{"compound": "tetragonal CoPdSnIn2", "space_group": "I4mm, No. 107", "method": "ML-r²SCAN", "cohesive energy [eV per atom]": 3.53}
{"compound": "Ti2Ru3Zn2", "space_group": "C2/m", "method": "ML-r²SCAN", "cohesive energy [eV per atom]": 4.86}
{"compound": "orthorhombic Pd2NiTe3", "space_group": "Amm2, No. 38", "method": "ML-r2SCAN+rVV10", "cohesive energy [eV per atom]": 3.74}
{"compound": "orthorhombic Na2AgAsS4", "space_group": "Cmc21, No. 36", "method": "ML-r2SCAN+rVV10", "cohesive energy [eV per atom]": 3.23}
{"compound": "tetragonal Ca2Sb3Al4Sn", "space_group": "I-4m2, No. 119", "method": "ML-r²SCAN", "cohesive energy [eV per atom]": 3.29}
{"compound": "triclinic Cd16RuGe15N32", "space_group": "P1, No. 1", "method": "ML-r²SCAN", "cohesive energy [eV per atom]": 3.69}
{"compound": "Sc3Ga2", "space_group": "C2/c", "method": "ML-r²SCAN", "cohesive energy [eV per atom]": 4.15}
{"compound": "tetragonal SiAu2Zn5", "space_group": "I4/mmm, No. 139", "method": "ML-r²SCAN", "cohesive energy [eV per atom]": 2.38}
{"compound": "orthorhombic Ba4Ra2Er3Fe9Te21", "space_group": "Pmmm, No. 47", "method": "ML-r²SCAN", "cohesive energy [eV per atom]": 3.90}
{"compound": "Li2Mn9Nb12Fe3Ni6", "space_group": "P21/m", "method": "ML-r²SCAN", "cohesive energy [eV per atom]": 4.82}
{"compound": "tetragonal LaSb2Te4", "space_group": "P4/mmm, No. 123", "method": "ML-r2SCAN+rVV10", "cohesive energy [eV per atom]": 3.46}
{"compound": "Rb3TaSe3S", "space_group": "Pnma", "method": "ML-r2SCAN+rVV10", "cohesive energy [eV per atom]": 4.11}
{"compound": "trigonal AgSr2V3O9", "space_group": "P-3c1, No. 165", "method": "ML-r²SCAN", "cohesive energy [eV per atom]": 5.72}
{"compound": "orthorhombic Sr2HfTe4", "space_group": "Pmm2, No. 25", "method": "ML-r2SCAN+rVV10", "cohesive energy [eV per atom]": 4.42}
{"compound": "tetragonal Gd5SbAs5P2", "space_group": "I4/m, No. 87", "method": "ML-r2SCAN+rVV10", "cohesive energy [eV per atom]": 4.93}
{"compound": "orthorhombic MgOs3Si4", "space_group": "Cmcm, No. 63", "method": "ML-r²SCAN", "cohesive energy [eV per atom]": 6.06}